Crystal, Symmetry, Case, Functional, Surface formation energy [J/m2]
(10-11) BeCsP surface, P6_3/mmc, -, ML-r2SCAN+rVV10, 0.43
(110) Sn3NiLa2 surface, Cm, -, ML-DFT-r2SCAN, 0.82
V2Re, I4/mmm, (213) surface, ML-DFT-r2SCAN, 3.65
(10-1) K3As2PH12 surface, C2, -, ML-DFT-r2SCAN, 0.11
(010) MgBe7Fe16Si4W4 surface, Cmm2, -, ML-DFT (LDA), 2.93
(111) Nb2O3 surface, C2/c, -, ML-DFT-r2SCAN, 1.50
(111) TaTi5C5O surface, C2/m, -, ML-DFT-r2SCAN, 1.89
(010) In2Sr5 surface, Ibam, -, ML-DFT-r2SCAN, 0.50
(10-11) NiCoThH2 surface, P6_3/mmc, -, ML-DFT-r2SCAN, 1.45
SrSn3O5, Cmcm, (112) surface, ML-DFT-r2SCAN, 0.49
Al2MnCo3Mg2, Pn-3m, (111) surface, ML-DFT-r2SCAN, 1.73
(170) Ir2YSi surface, Cmcm, -, ML-DFT-r2SCAN, 1.95